Compound, Space group, Case, Theory, Result
Na3SF(001), No. 62, -, ML-RPBE, ΔE_C (RPBE) 4.80 eV
CaZrSi3(131), No. 65, -, ML-RPBE, ΔE_H (RPBE) -0.32 eV
Ta2Fe3Ge3W6(0001), No. 150, -, an ML model of the study of adsorption in HSE06+D4 (starting from r2SCAN's structures), fluorine adsorption energy E_ads at the HSE06-D4 level -1.64 eV
MgRuSi(001), No. 129, -, ML-RPBE, ΔE_C (RPBE) 3.32 eV
Ga13Zn3(111), No. 38, -, ML-r2SCAN, r²SCAN adsorption energy of O -0.19 eV
Nd2InTe, R-3m, (0001) surface, an ML model of the study of adsorption in HSE06+D4 (starting from r2SCAN's structures), energy of adsorption of H2O from the D4-corrected HSE06 hybrid functional -1.01 eV
IrPtZn2, P4/mmm, (112) surface, an ML model of the study of adsorption in HSE06+D4 (starting from r2SCAN's structures), sulfur adsorption energy E_ads at the HSE06-D4 level -2.00 eV
Ba29In13Ag2Ir7(201), No. 15, -, ML-RPBE, ΔE_C (RPBE) 2.79 eV